Machine-learning estimates, not calculations

monoclinic ZrO2 (space group P21/c), Mo on Zr's site next to Ta on Zr's site; ML-estimated hybrid DFT (HSE06); binding energy (positive = bound) for n-type limit, EF = Ec 0.14 eV
monoclinic HfO2 (space group P21/c), Fe on Hf's site next to S on O's site; surrogate hybrid DFT (HSE06); binding energy (positive = bound) for Fe_Hf• + S_O•••••• -> (Fe_Hf–S_O)••••••• 1.25 eV
corundum (Al2O3), P-vacancy pair (P_O–V_Al); ML-estimated hybrid DFT (HSE06) (remark: shallow levels aren't counted); charge-state transition level (4-/3-) referenced to the VBM 5.09 eV
4H-SiC (space group P63mc), N diffusing interstitially, q=+1; ML-estimated DFT (r2SCAN); migration barrier 2.46 eV
GaN, Zr-Be pair (Zr_Ga–Be_i); ML-predicted hybrid DFT (HSE06); binding energy (positive = bound) for Zr_Ga• + Be_i•• -> (Zr_Ga–Be_i)••• -0.85 eV
zircon-type HfSiO4 (space group I41/amd), vanadium diffusing interstitially, q=+3; estimated DFT (r2SCAN); migration barrier 0.84 eV
InP, Cl-Sn pair (Cl_P–Sn_In); ML-predicted hybrid DFT (HSE06) (remark: shallow levels aren't counted); charge-state transition level (1+/2+) referenced to the VBM 0.47 eV
ZnTe, Se-C pair (Se_Te–C_i); surrogate hybrid DFT (HSE06); binding energy (positive = bound) for Se_Te× + C_i•• -> (Se_Te–C_i)•• 0.43 eV